the In₀.₃₇₅Ga₀.₆₂₅As₀.₈₁₂₅P₀.₁₈₇₅/In₀.₅Al₀.₁₂₅Ga₀.₃₇₅As₀.₂₅P₀.₇₅ heterojunction, coherently strained to (001)-oriented InP was studied in ML-HSE06+SOC (remark: this method failed a lab check), where its valence-band edge of In₀.₃₇₅Ga₀.₆₂₅As₀.₈₁₂₅P₀.₁₈₇₅ above that of In₀.₅Al₀.₁₂₅Ga₀.₃₇₅As₀.₂₅P₀.₇₅ equals 0.26 eV.
Within ML-HSE06+SOC, the Ga₀.₀₆₂₅Al₀.₉₃₇₅Sb/AlAs heterojunction, coherently strained to (001)-oriented InAs (remark: this method failed a lab check) is found to have a valence-band edge of Al₀.₉₃₇₅Ga₀.₀₆₂₅Sb above that of AlAs of 0.51 eV.
Within ML-HSE06+SOC, the GaSb/GaSb₀.₃₇₅As₀.₆₂₅ heterojunction, coherently strained to (110)-oriented GaSb (remark: this method failed a lab check) is found to have a valence-band edge of GaSb above that of GaAs₀.₆₂₅Sb₀.₃₇₅ of 0.14 eV.
Within ML-HSE06+SOC, the Ga₀.₀₆₂₅In₀.₉₃₇₅As/In₀.₁₈₇₅Al₀.₇₅Ga₀.₀₆₂₅As₀.₁₂₅Sb₀.₈₇₅ heterojunction, coherently strained to (001)-oriented InP (remark: this method failed a lab check) is found to have a valence-band edge of In₀.₉₃₇₅Ga₀.₀₆₂₅As above that of In₀.₁₈₇₅Al₀.₇₅Ga₀.₀₆₂₅As₀.₁₂₅Sb₀.₈₇₅ of -0.41 eV.
Within ML-HSE06+SOC, the Si/Hg₀.₂₅Zn₀.₅Cd₀.₂₅S heterojunction, coherently strained to (110)-oriented Ge (remark: this method failed a lab check) is found to have a valence-band edge of Si above that of Hg₀.₂₅Zn₀.₅Cd₀.₂₅S of 1.14 eV.
the CdTe/Mg₀.₃₁₂₅Hg₀.₆₈₇₅Te heterojunction, coherently strained to (110)-oriented Hg₀.₆₂₅Mg₀.₃₇₅Se was studied in ML-HSE06+SOC (remark: this method failed a lab check), where its valence-band edge of CdTe above that of Hg₀.₆₈₇₅Mg₀.₃₁₂₅Te equals -0.16 eV.
In0.0625Al0.6875Ga0.25As0.75Sb0.25/Al0.5Ga0.5As0.75Sb0.25 on In0.375Ga0.625As(001) was studied in ML-HSE06+SOC (remark: this method failed a lab check), where its valence-band edge of In₀.₀₆₂₅Al₀.₆₈₇₅Ga₀.₂₅As₀.₇₅Sb₀.₂₅ above that of Al₀.₅Ga₀.₅As₀.₇₅Sb₀.₂₅ equals -0.10 eV.
Within ML-HSE06+SOC, the Ga₀.₇₅In₀.₂₅As/In₀.₁₈₇₅Al₀.₄₃₇₅Ga₀.₃₇₅P heterojunction, coherently strained to (001)-oriented MgS₀.₄₅Se₀.₅₅ (remark: this method failed a lab check) is found to have a valence-band edge of In₀.₂₅Ga₀.₇₅As above that of In₀.₁₈₇₅Al₀.₄₃₇₅Ga₀.₃₇₅P of 0.54 eV.
Within ML-HSE06+SOC, the In₀.₁₂₅Al₀.₄₃₇₅Ga₀.₄₃₇₅Sb/AlSb heterojunction, coherently strained to (001)-oriented GaSb (remark: this method failed a lab check) is found to have a valence-band edge of In₀.₁₂₅Al₀.₄₃₇₅Ga₀.₄₃₇₅Sb above that of AlSb of 0.31 eV.
Within ML-HSE06+SOC, MgSe0.25Te0.75/InP0.625Sb0.375 on ZnTe(110) (remark: this method failed a lab check) is found to have a valence-band edge of MgSe₀.₂₅Te₀.₇₅ above that of InP₀.₆₂₅Sb₀.₃₇₅ of -1.03 eV.
the In₀.₃₇₅Al₀.₅Ga₀.₁₂₅N/Ga₀.₉₃₇₅In₀.₀₆₂₅N heterojunction, coherently strained to (0001)-oriented GaN was studied in ML-HSE06+SOC (remark: this method failed a lab check), where its valence-band edge of In₀.₃₇₅Al₀.₅Ga₀.₁₂₅N above that of In₀.₀₆₂₅Ga₀.₉₃₇₅N equals 0.09 eV.
the Ga₀.₅₆₂₅In₀.₄₃₇₅Sb/AlP heterojunction, coherently strained to (001)-oriented InAs was studied in ML-HSE06+SOC (remark: this method failed a lab check), where its valence-band edge of In₀.₄₃₇₅Ga₀.₅₆₂₅Sb above that of AlP equals 1.19 eV.
Within ML-HSE06+SOC, the MgTe₀.₈₁₂₅Se₀.₁₈₇₅/Zn₀.₃₇₅Hg₀.₆₂₅Te heterojunction, coherently strained to (110)-oriented InAs (remark: this method failed a lab check) is found to have a valence-band edge of MgSe₀.₁₈₇₅Te₀.₈₁₂₅ above that of Hg₀.₆₂₅Zn₀.₃₇₅Te of -1.16 eV.
Within ML-HSE06+SOC, In0.875Ga0.125P0.4375Sb0.5625/In0.1875Al0.8125As0.375P0.3125Sb0.3125 on GaAs0.5625Sb0.4375(001) (remark: this method failed a lab check) is found to have a valence-band edge of In₀.₈₇₅Ga₀.₁₂₅P₀.₄₃₇₅Sb₀.₅₆₂₅ above that of In₀.₁₈₇₅Al₀.₈₁₂₅As₀.₃₇₅P₀.₃₁₂₅Sb₀.₃₁₂₅ of 0.73 eV.
Within ML-HSE06+SOC, the In₀.₁₈₇₅Al₀.₈₁₂₅As₀.₄₃₇₅Sb₀.₅₆₂₅/In₀.₃₇₅Al₀.₅Ga₀.₁₂₅As heterojunction, coherently strained to (001)-oriented InAs (remark: this method failed a lab check) is found to have a valence-band edge of In₀.₁₈₇₅Al₀.₈₁₂₅As₀.₄₃₇₅Sb₀.₅₆₂₅ above that of In₀.₃₇₅Al₀.₅Ga₀.₁₂₅As of 0.13 eV.
GaP/InAs on GaSb(001) was studied in ML-HSE06+SOC (remark: this method failed a lab check), where its valence-band edge of GaP above that of InAs equals 0.14 eV.
Within ML-HSE06+SOC, AlAs0.375Sb0.625/ZnSe0.4375Te0.5625 on InP(001) (remark: this method failed a lab check) is found to have a valence-band edge of AlAs₀.₃₇₅Sb₀.₆₂₅ above that of ZnSe₀.₄₃₇₅Te₀.₅₆₂₅ of 0.54 eV.
Within ML-HSE06+SOC, In0.9375Ga0.0625As/In0.625Al0.375As on InP(001) (remark: this method failed a lab check) is found to have a valence-band edge of In₀.₉₃₇₅Ga₀.₀₆₂₅As above that of In₀.₆₂₅Al₀.₃₇₅As of 0.29 eV.
the Ga₀.₁₂₅Al₀.₈₇₅As/Ge₀.₀₆₂₅Si₀.₉₃₇₅ heterojunction, coherently strained to (001)-oriented GaAs was studied in ML-HSE06+SOC (remark: this method failed a lab check), where its valence-band edge of Al₀.₈₇₅Ga₀.₁₂₅As above that of Si₀.₉₃₇₅Ge₀.₀₆₂₅ equals -0.43 eV.
InP/In0.25Ga0.75As0.5P0.5 on In0.375Ga0.625As(001) was studied in ML-HSE06+SOC (remark: this method failed a lab check), where its valence-band edge of InP above that of In₀.₂₅Ga₀.₇₅As₀.₅P₀.₅ equals -0.32 eV.
Within ML-HSE06+SOC, the In₀.₁₂₅Al₀.₈₇₅As₀.₄₃₇₅Sb₀.₅₆₂₅/InSb heterojunction, coherently strained to (001)-oriented GaSb (remark: this method failed a lab check) is found to have a valence-band edge of In₀.₁₂₅Al₀.₈₇₅As₀.₄₃₇₅Sb₀.₅₆₂₅ above that of InSb of -0.84 eV.
the CdTe/Cd₀.₆₈₇₅Hg₀.₃₁₂₅Te heterojunction, coherently strained to (110)-oriented MgSe₀.₁₈₇₅Te₀.₈₁₂₅ was studied in ML-HSE06+SOC (remark: this method failed a lab check), where its valence-band edge of CdTe above that of Hg₀.₃₁₂₅Cd₀.₆₈₇₅Te equals -0.17 eV.
In0.5Ga0.5As0.0625Sb0.9375/In0.625Al0.375As0.5Sb0.5 on GaSb(001) was studied in ML-HSE06+SOC (remark: this method failed a lab check), where its valence-band edge of In₀.₅Ga₀.₅As₀.₀₆₂₅Sb₀.₉₃₇₅ above that of In₀.₆₂₅Al₀.₃₇₅As₀.₅Sb₀.₅ equals 0.51 eV.
the Cd₀.₅₆₂₅Zn₀.₄₃₇₅Se/InP₀.₉₃₇₅As₀.₀₆₂₅ heterojunction, coherently strained to (001)-oriented In₀.₆₂₅Al₀.₃₇₅P was studied in ML-HSE06+SOC (remark: this method failed a lab check), where its valence-band edge of Zn₀.₄₃₇₅Cd₀.₅₆₂₅Se above that of InAs₀.₀₆₂₅P₀.₉₃₇₅ equals -0.42 eV.